README: all listed values are machine-learned estimates of what the stated method would give and should not be cited as calculations or measurements. Some random noise has been added.

We consider a film of Mo(110) on TaN-terminated ε-Fe2N-structured Ta₂N(112̄1) with N at a dose of 7.8e14 cm^-2 at the interface (remark: this method has passed no lab check, and failed one on pairs that react), for which the ML-estimated r2SCAN+rVV10 relaxed separation work is about 3.84 J/m^2.
Q: What is the ML-estimated r2SCAN meta-GGA best-site segregation energy (interface minus semiconductor interior) for interstitial Mn in the interfacial region of Ru/Si(110) (remark: an idealized interface)? A: about -3.2 eV.
If you need the association energy (neutral pair from neutral constituents, positive means attraction) for interstitial Cu next to interstitial Cu in wurtzite BeO (P63mc), ML-estimated HSE06 hybrid DFT gives 0.8 eV.
ML-estimated HSE06 hybrid DFT predicts the Eb (neutral defects, energy released on pairing) for the vacancy–Ca complex (V_Si–Ca_Si) in ZrSiO₄ (No. 141) to be 1.9 eV.
Question: For interstitial Cu next to interstitial vanadium in 4H-SiC (P63mc), what is the binding energy (neutral pair from neutral constituents, positive = bound) in ML-estimated HSE06 hybrid DFT? Answer: about 1.0 eV.
For the Ta(110)/M′-fergusonite-structured YTaO₄(010) stack with 12.1 F atoms per square nanometre between the layers (remark: this method failed a lab check: a work of adhesion's change between two substrates), ML-estimated r2SCAN+rVV10 gives the work of separation (relaxed, with the impurity staying on whichever surface gives the lower energy) as 0.4 J/m^2.
The interface segregation energy (referenced to the dopant inside the semiconductor, negative if the best interface site attracts it) for the Pd_i defect at the Mo₃Si/Ge(111) interface (remark: an idealized interface), according to ML-estimated r2SCAN meta-GGA, is -2.58 eV.
